Neural-network predictions for known or invented materials:

Task: estimate the ML-r2SCAN with hybrid band edges result for amorphous B0.8Al0.2O1.5 on monolayer MoS2 (remark: a learned potential made the glass; this method failed a lab check).
Answer: electron barrier 3.4 eV

Q: What does ML-DFT (r2SCAN) give for a (120)-oriented Ti2CuGeSi2 surface in Pmn21, #31?
A: The surface energy is 1.6 J/m².

Q: What does ML-DFT (r2SCAN) give for ScZn12 in I4/mmm, #139?
A: The resistivity at 300 K is 11 μΩ cm.

Q: What does ML-DFT (r2SCAN) give for CdS (0001) covered by HfB2?
A: The interface energy is 0.2 J/m².

Q: What does ML-r2SCAN+rVV10 give for Ba2CaS3 in Immm, #71 (for T = 300 K)?
A: The isotopically pure lattice thermal conductivity is 4 W/(m K).

Q: What does ML-DFT (r2SCAN) give for melt-quenched amorphous Co0.81Zr0.08B0.07Fe0.04 (remark: a learned potential made the glass)?
A: The density is 8.4 g/cm³.

Task: estimate the ML-DFT (r2SCAN) result for Fr3TiGe2F14 in Ibca, #73.
Answer: mean electron effective mass 18 electron masses

Q: What does ML-r2SCAN+rVV10 give for a (111)-oriented Al3Ge10P3 surface in Pmm2, #25?
A: The ionization potential is 5.0 eV.

Q: What does an ML model of a learned potential give for glassy Se0.58Sb0.18Ge0.15Ga0.09?
A: The density is 4.8 g/cm³.

Task: estimate the ML-DFT (r2SCAN) result for KNa3ScB7Se2O18 in P-1 (remark: without LO-TO splitting).
Answer: highest zone-center phonon frequency 1490 cm⁻¹

Q: What does ML-DFT (r2SCAN) give for Cd2USe5 in C2/c?
A: The hole mass is 1.8 m_e.

Q: What does ML-r2SCAN with HSE06 band edges give for a carbon atom occupying a gallium lattice site in Ga2O3 in C2/m, #12 (under the most favorable growth conditions for the defect) (remark: further charges may be stable)?
A: The formation energy with Fermi level in mid gap is 1.1 eV.